Machine-learning estimates (not calculations)

[ML-DFT-r2SCAN] Sc3FeC4 on InP(001): interfacial energy γ = -0.45 J m⁻²
[ML-r2SCAN+rVV10] CsNbBr3Cl3 (R3m), neutral Br vacancy, Br-rich: formation enthalpy = 1.91 eV
[ML-DFT-r2SCAN] dimagnesium silicate (Mg2SiO4) (No. 164), (10-10) face, from the bulk band edges: valence band maximum below the vacuum level = 5.18 eV
[ML-r2SCAN+rVV10] amorphous Ta77Y23 oxide (remark: a learned potential made the glass): formation energy relative to the pure elements = -3.22 eV per atom
[ML-DFT-r2SCAN] Ca3HfGe2O9 (No. 14), (10-3) face: valence band maximum below the vacuum level = 6.13 eV
[ML-DFT-r2SCAN] SrPdSn2 (No. 63), (021) face: workfunction = 3.01 eV
[ML-DFT-r2SCAN] crystalline WN/SiO2 (remark: a learned potential made the glass; this method failed a lab check): effective work function = 4.36 eV
[ML-DFT-r2SCAN] B2TeSeBrCl (No. 4): rigidity modulus = 8.9 GPa
[ML-DFT-r2SCAN] Ba2SrRuO6 (No. 225), interchange of one Sr atom and one Ru atom, charge: 0: defect formation energy E_form of a closely spaced antisite pair = 3.66 eV
[ML-r2SCAN, quasi-harmonic to first order] SrYRh2In4 (No. 71): direction-averaged linear expansion coefficient α_L(300 K) computed with the r2SCAN functional = 14.2 ppm/K
[ML-r2SCAN with HSE06 band edges] CaMgSi2O6 (C2/c), Si vacancy (remark: further charges may be stable): (+1/0) CTL above the VBM = 1.63 eV
[ML-r2SCAN with HSE06 band edges] SiGe(001) contacted by Zr3In (remark: this method failed a lab check): n-type barrier height = 0.42 eV
[ML-HSE06 + SOC] Hg0.625Zn0.3125Mg0.0625Te/InxAl1−xAs (x = 0.6875), (001) orientation, at the in-plane lattice constant of GaAs (remark: this method failed a lab check): valence band lineup (Hg0.625Zn0.3125Mg0.0625Te measured from In0.6875Al0.3125As) = 0.73 eV
[ML-DFT-r2SCAN] MnFe7Cu17Si4Ge3 (No. 123): E_form = -0.02 eV per atom
[ML-DFT-r2SCAN] VMoCP (No. 186): rigidity modulus = 157 GPa
[ML-DFT-r2SCAN] La6SnSb (P4/mmm), (111) surface: surface energy γ = 0.83 J m⁻²